Machine-learning estimates, not calculations

formula, symmetry, system, method, result
cubic diamond (C), -, (N(i)–Cl(C)) defect complex, ML-predicted DFT-HSE06, binding energy of the complex for Fermi level at the conduction band minimum (positive means attraction) 2.41 eV
quartz (SiO2), P3221, (S(O)–As(O)) defect complex, surrogate DFT-HSE06, binding energy of the complex for (As(O)–S(O))^2+ from As(O)^1+ + S(O)^1+ (positive means attraction) 1.42 eV